Output of a DFT surrogate (not calculations)

## TiCo$_{5}$CuPd$_{4}$Pt$_{3}$ in P$\bar{3}$m1
ML-DFT (r2SCAN) results
formation energy: -0.21 eV/atom

## La$_{5}$ScNi$_{2}$Ag$_{2}$Rh$_{2}$ in C2/m
ML-DFT (r2SCAN) results
formation energy: -0.44 eV/atom